Crystal, Symmetry, System, Method, Remark, Result
amorphous Si95Mo5 oxynitride with 71% N, -, -, ML-r²SCAN+rVV10, a learned potential made the glass, mass density 3.08 g/cm^3
triclinic FeTe7Se8O32, "P1, #1", -, ML-DFT-r2SCAN, -, bulk modulus B 27.3 GPa
orthorhombic zinc beryllium oxide Zn2BeO3, "Imm2, #44", "Mn(Zn), in the growth regime where the defect forms most readily", ML-r²SCAN with HSE06 band edges, further charges may be stable, defect formation enthalpy with the Fermi energy at midgap 0.01 eV
amorphous SiO2/HfO2 with an oxide layer of 75% Sn and 25% Nd, -, -, ML-DFT-r2SCAN, a learned potential made the glass; this method failed a lab check; the HfO2 is largely crystalline, Vth shift -0.168 V
"amorphous indium gallium tin zinc oxide (Ga/(In+Ga+Sn+Zn) = 0.29, Sn/(In+Ga+Sn+Zn) = 0.25, Zn/(In+Ga+Sn+Zn) = 0.08)", -, -, ML-DFT-r2SCAN, a learned potential made the glass, static dielectric constant 14.5
"a-HfAlON (31.4 at.% Hf, 6.4 at.% Al, 41.7 at.% O and 20.5 at.% N)", -, -, ML-r²SCAN+rVV10, a learned potential made the glass, mass density 9.10 g/cm^3
amorphous hafnium tellurium silicon oxide (Hf0.52Te0.39Si0.09O2), -, -, ML-DFT-r2SCAN, a learned potential made the glass, static dielectric constant 15.6
hexagonal ScYLi2B28C4, "P6_3/mmc, #194", H(i), "an ML model of the study of a defect (r²SCAN, against HSE06's band edges)", further charges may be stable, "defect formation energy E_f (EF at midgap, most favorable chemical potentials) 1.44 eV"
triclinic gold ruthenium oxide Au2RuO5, "P1, #1", -, ML-DFT-r2SCAN, -, electron effective mass 1.75 m0
orthorhombic B2NbAl, "Cmcm, #63", -, ML-DFT-r2SCAN, -, formation energy from the elements -0.55 eV per atom
"amorphous tantalum hafnium zinc oxide (Hf/(Ta+Hf+Zn) = 0.24, Zn/(Ta+Hf+Zn) = 0.24)", -, -, ML-DFT-r2SCAN, a learned potential made the glass, static dielectric constant 18.3
"SrMoO4(001)/InP(100) interface, lattice match 2", -, -, ML-r²SCAN+rVV10, this method failed a lab check, ideal work of separation 0.75 J m-2